Machine-learning estimates for possibly hypothetical materials (not first-principles results)

Calculations on the NaCl (001) (rock salt type)/K (110) interface with ML-r²SCAN+rVV10 with HSE06 band edges yield an electron barrier of 0.93 eV.
Calculations on the PbO (001) (litharge type)/Ag (111) interface with ML-r²SCAN+rVV10 with HSE06 band edges yield an electron barrier of 0.70 eV.
With ML-r²SCAN+rVV10 with HSE06 band edges, we obtain for the K-terminated KMgF₃ (001) (cubic perovskite type)/Mo (110) interface an electron barrier of 5.24 eV.
Calculations on the SrMoO₄ (112) (scheelite type)/Os (0001) interface with ML-r²SCAN+rVV10 with HSE06 band edges yield an electron barrier of 1.23 eV.
With ML-r²SCAN+rVV10 with HSE06 band edges, we obtain for the YVO₄ (110) (zircon type)/TiAl (101) interface an electron barrier of 0.30 eV.
Calculations on the ZnGa₂O₄ (001) (spinel type)/AgMg (110) interface with ML-r²SCAN+rVV10 with HSE06 band edges yield an electron barrier of 0.37 eV.
With ML-r²SCAN+rVV10 with HSE06 band edges, we obtain for the Al₂O₃ (112̄0) (corundum structure)/K (110) interface an electron barrier of 2.00 eV.
With ML-r²SCAN+rVV10 with HSE06 band edges, we obtain for Ni(111) on ZnTiO3(10−14) (ilmenite structure) an electron barrier of 1.51 eV.
With ML-r²SCAN+rVV10 with HSE06 band edges, we obtain for the TiO₂ (110) (rutile structure)/Pd (111) interface an electron barrier of 0.70 eV.
Calculations on the BaF₂ (111) (fluorite type)/Pt₃Sn (111) interface with ML-r²SCAN+rVV10 with HSE06 band edges yield an electron barrier of 4.02 eV.
With ML-r²SCAN+rVV10 with HSE06 band edges, we obtain for the K-terminated KMgF₃ (001) (cubic perovskite type)/Pd (001) interface an electron barrier of 5.69 eV.
With ML-r²SCAN+rVV10 with HSE06 band edges, we obtain for Os(0001) on NaCl(110) (rock salt structure) an electron barrier of 2.84 eV.